Estimates, from a fitted model

# ML-estimated band gap energy [electronvolts]; ML-estimated mean atomic volume [Å³/atom]
Lu2.7Al5Rh0.3O12 (Ia-3d) 4.08 10.51
NaGaAs2S6 (Fdd2) 2.48 23.7
SnS1.8Se0.2 1.94 23.1
Lu5InS8.55O0.45 2.49 22.2
K2Al3RbSe6 3.39 29.2
NdP2BiO8 4.42 13.14
CsSn0.97Ge0.03Br3 1.80 38.5
Ag2ZnGeTe4 0.80 29.6
Te40H42 1.71 22.8
bismuth diselenide (BiSe2) 0.72 27.4
NaBSe2O8 (P2/c) 4.67 13.20
Lu2NiO4 3.27 11.80
KBiO3 2.38 16.63
CoSi2Hg3Se2Cl12 2.88 26.9
Zn3Ge3Sb2P4 1.46 22.4
BiTePSe2 0.61 27.9
Ba2InPO6 3.97 13.39
Al0.9In0.1N 4.96 10.90
Al0.18In1.82S3 2.26 23.0
Cs0.01K0.99Tb2CuS4 1.98 23.0
Lu2CuMnO6 1.38 10.87
CsGe0.92Sn0.08S3 2.70 30.3
PrTbO3 4.86 14.94
Na2Nd3Ga3S10 2.86 22.7
CuAg0.97Au0.03Se 0.60 18.45
KSiAsO5 5.39 13.22
FeNaSe2 0.82 24.5
HgZn(RuO3)2 0.52 11.40
SnS1.95O0.05 2.19 22.7
KHgSbSe3 1.70 29.6
Sr3Ca5Si2B2N10 3.27 14.41
RbZrHO3 5.13 14.69